Estimated by a model fitted to DFT

[ML-DFT-HSE06] wurtzite gallium nitride (space group P6₃mc), manganese at the gallium position paired with tantalum at the gallium position: E_bind (energy released on pairing) for Mn_Ga (q = -1) + Ta_Ga (q = +2) → (Mn_Ga-Ta_Ga) (q = +1) = 1.19 eV
[ML-predicted DFT-HSE06] alpha-alumina (space group R3̄c), nitrogen at the oxygen position paired with tin at the aluminum position: E_bind (energy released on pairing) for Fermi energy at mid-gap = 1.25 eV
[ML-predicted DFT-HSE06] monoclinic ZrO2 (space group P21/c), B on Zr's site next to interstitial Na: E_bind (energy released on pairing) for B_Zr (q = 0) + Naᵢ (q = +1) → (B_Zr-Naᵢ) (q = +1) = 1.1 eV
[surrogate DFT-HSE06] bixbyite indium oxide, nitrogen at the oxygen position paired with niobium at the indium position (remark: shallow levels aren't counted): (+/3+) defect level above the top of the valence band = 0.95 eV
[estimated DFT-HSE06] 3C-silicon carbide (space group F4̄3m), indium at the carbon position paired with niobium at the silicon position: E_bind (energy released on pairing) for Fermi energy at the conduction band edge = 1 eV
[ML-predicted DFT-HSE06] wurtzite zinc oxide (space group P6₃mc), tantalum at the zinc position paired with a zinc monovacancy (remark: shallow levels aren't counted): (+/2+) defect level above the top of the valence band = 0.07 eV
[ML-predicted DFT-HSE06] monoclinic hafnium oxide, barium at the hafnium position paired with a beryllium interstitial defect (remark: shallow levels aren't counted): (2-/0) defect level above the top of the valence band = 4.79 eV
[estimated DFT-HSE06] wurtzite BeO (space group P63mc), Ba on Be's site next to C on O's site: E_bind (energy released on pairing) for Ba_Be (q = 0) + C_O (q = +1) → (Ba_Be-C_O) (q = +1) = 2.54 eV